{"compound": "MgSc2S4(110) grown on hexagonal MoTe2(0001)", "method": "ML-r2SCAN+rVV10", "remark": "this method failed a lab check", "work of separation per unit area [J m-2]": 0.24}
{"compound": "LaNi5Ge2", "space_group": "I4mm, no. 107", "method": "ML-r²SCAN", "shear modulus of elasticity [GPa]": 48.9}
{"compound": "Tl(0001)/La2O2Se(0001)", "method": "ML-r2SCAN+rVV10 with HSE06 band edges", "remark": "this method failed a lab check", "ΦBn [eV]": 1.41}
{"compound": "SiC", "space_group": "P3m1, no. 156", "system": "As_Si defect", "method": "an ML model of the study of a defect (r2SCAN, against HSE06's band edges)", "remark": "further charges may be stable", "E_f(defect) at EF = (EV + EC)/2 for the most favorable chemical potentials [eV]": 1.53}
{"compound": "LaCaSi3", "space_group": "Cmcm, no. 63", "method": "ML-r²SCAN", "bulk modulus B0 [GPa]": 69}
{"compound": "BaPtCrF7", "space_group": "P2/c", "system": "(001) surface, from the bulk band edges", "method": "ML-r2SCAN+U", "ionisation energy [eV]": 6.48}
{"compound": "(110)-oriented Sr6HfO8 surface", "space_group": "Fm-3m, no. 225", "method": "ML-r²SCAN", "ionisation energy [eV]": 3.50}
{"compound": "RbZn4P3", "space_group": "P4/mmm, no. 123", "method": "ML-r²SCAN", "low-frequency dielectric constant": 20.4}